Machine-learning estimates, not calculations

Ag(111) on B-ended MgB2(0001) (aluminium diboride structure) was studied in ML-estimated r2SCAN+rVV10 (remark: this method has passed no lab check, and failed one on pairs that react), where its separation work equals 2.75 J/m^2.